Machine-learning estimates, not calculations

## gallium(III) antimonide (GaSb), Ta_{Ga}-Nb_{Ga} associate
ML-DFT-HSE06 results
E_bind for EF at the CBM (positive if bound): 0.07 eV

## zinc-blende ZnS [F-43m], S_{i}-Re_{Zn} associate
ML-estimated DFT-HSE06 results
E_bind for Re_{Zn}[0] + S_{i}[0] -> (Re_{Zn}-S_{i})[0] (positive if bound): 1.03 eV

## indium monophosphide (InP), Se_{P}-Ge_{In} associate
estimated DFT-HSE06 results
E_bind for neutral defects (positive if bound): -0.37 eV

## diamond cubic Si [Fd-3m], Bi on Si's site next to interstitial K
ML-DFT-HSE06 results
E_bind for Bi_{Si}[+1] + K_{i}[+1] -> (Bi_{Si}-K_{i})[+2] (positive if bound): -0.32 eV

## indium gallium zinc oxide (InGaZnO4) [P2/m], W_{Ga}-Nb_{In} associate, atomically ordered alloy
ML-predicted DFT-HSE06 results
E_bind for neutral defects (positive if bound): -0.43 eV

## zinc-blende SiGe, Mg_{Ge}-Ga_{Si} associate, atomically ordered alloy
surrogate DFT-HSE06 results
E_bind for Ga_{Si}[−1] + Mg_{Ge}[−2] -> (Ga_{Si}-Mg_{Ge})[−3] (positive if bound): -0.98 eV

## α-quartz GeO2 [P3121], F on O's site next to Te on O's site
estimated DFT-HSE06 results
E_bind for EF at the CBM (positive if bound): 1.14 eV

## hafnium zirconate (HfZrO4) [Pc], Sr_{Hf}-Ge_{Zr} associate, atomically ordered alloy
surrogate DFT-HSE06 results
E_bind for neutral defects (positive if bound): 1.02 eV

## gallium mononitride (GaN), Mn_{i}-Sc_{Ga} associate
ML-predicted DFT-HSE06 results
E_bind for Sc_{Ga}[0] + Mn_{i}[+3] -> (Sc_{Ga}-Mn_{i})[+3] (positive if bound): 0.28 eV

## 4H-SiC [P63mc], As on C's site next to interstitial Mn
ML-estimated DFT-HSE06 results
E_bind for As_{C}[+1] + Mn_{i}[−1] -> (As_{C}-Mn_{i})[0] (positive if bound): 0.63 eV

## monoclinic zirconium oxide [P21/c], W_{Zr}-Sc_{Zr} associate
ML-DFT-HSE06 results
E_bind for neutral defects (positive if bound): 3.23 eV

## bixbyite indium sesquioxide, Fe_{In}-Al_{In} associate
surrogate DFT-HSE06 results
E_bind for Al_{In}[0] + Fe_{In}[−1] -> (Al_{In}-Fe_{In})[−1] (positive if bound): -0.06 eV

## monoclinic gallia, Ta_{Ga}-Al_{Ga} associate
ML-DFT-HSE06 results
E_bind for Al_{Ga}[0] + Ta_{Ga}[+1] -> (Al_{Ga}-Ta_{Ga})[+1] (positive if bound): 0.02 eV

## rutile tin(IV) oxide [P42/mnm], Li_{i}-W_{Sn} associate
surrogate DFT-HSE06 results
E_bind for W_{Sn}[0] + Li_{i}[+1] -> (W_{Sn}-Li_{i})[+1] (positive if bound): 0.15 eV

## CuAu-I ordered InGaAs2 [P-4m2], Mg on In's site next to Se on As's site, an ordered alloy
ML-estimated DFT-HSE06 results
E_bind for neutral defects (positive if bound): 1.12 eV

## aluminium nitride (AlN), Zr_{Al}-Zn_{Al} associate
estimated DFT-HSE06 results
E_bind for neutral defects (positive if bound): 4.36 eV